# A fitted model's guesses for materials that may not exist

ML-r2SCAN + spin-orbit coupling predicts that BaV₂Zn₂I₂O₁₃ (Cm) has a r2SCAN+SOC band gap of 3.21 eV. ML-r2SCAN + spin-orbit coupling predicts that Sr₂ScAlS₅ (Cmc2₁) has a r2SCAN+SOC band gap of 2.39 eV. ML-r2SCAN + spin-orbit coupling predicts that C₁₉H₁₃NO (Immm) has a r2SCAN+SOC band gap of 2.39 eV. ML-r2SCAN + spin-orbit coupling predicts that Ba₂Zn(PO₄)₂ (P3̄m1) has a r2SCAN+SOC band gap of 4.90 eV.